Surrogate-model predictions

We ran ML-estimated HSE06 on the 1NN complex of Na occupying one Ge site with the B_Ge substitutional defect in rutile GeO2 and found that its binding energy (attraction positive) for B_Ge(-1) + Na_Ge(-1) → B_Ge–Na_Ge(-2) is 0.82 eV.
When F replacing an O atom beside As substituting for Al in α-Al2O3 [R-3c] is calculated with ML-HSE06, the energy gain upon As_Al(+1) + F_O(+1) → As_Al–F_O(+2) is -0.15 eV.
We ran surrogate HSE06 on In_int in charge state +3 in HfO2 [P21/c] (monoclinic) and found that its kinetic barrier to long-range diffusion is 2.37 eV.
When interstitial Ga next to interstitial N in zinc-blende GaSb [F-43m] is calculated with ML-predicted HSE06, the binding energy with the Fermi level at mid-gap is 0.95 eV.
When the Ti_Si substitutional defect adjacent to one I atom in place of a host N atom in β-Si3N4 [P63/m] is calculated with surrogate HSE06 (remark: shallow levels aren't counted), the transition level above valence band (+2/+1) is 2.09 eV.
When the nearest-neighbour configuration of the Sn-on-Ga substitution and Mo on the Ga sublattice in β-Ga2O3 is calculated with estimated HSE06, the binding energy of the +4 complex is -1.07 eV.
We ran ML-estimated r2SCAN on the +5 state of Ta atom at an interstitial site in TiO2 (anatase) and found that its migration enthalpy is 2.29 eV.
We ran surrogate HSE06 on a nearest-neighbor pair of a Be atom at an interstitial site and substitutional B on the Si sublattice in diamond cubic Si and found that its binding energy of the complex formed via B_Si(-1) + Be_i(0) → B_Si–Be_i(-1) is 0.22 eV.
When substitutional Al on the C site adjacent to Pt at a site normally held by Si in 3C-SiC is calculated with surrogate HSE06, the Fermi-level-dependent binding energy at mid-gap is 1.87 eV.
When the nearest-neighbour configuration of Ga substituting for Si and Sn substituting for Si in α-quartz SiO2 [P3221] is calculated with estimated HSE06, the neutral-state association energy is 0.15 eV.
When substitutional tantalum on the gallium sublattice paired with tantalum on the indium site in crystalline InGaZnO4, with Ga and Zn ordered in rows is calculated with ML-HSE06, the binding energy (positive if they attract) (between neutral defects) is -0.8 eV.
When Fe at a Zr site paired with Ti substituting for Zr in monoclinic ZrO2 [P21/c] is calculated with ML-predicted HSE06 (remark: shallow levels aren't counted), the transition level for +1/0 relative to the VBM is 0.87 eV.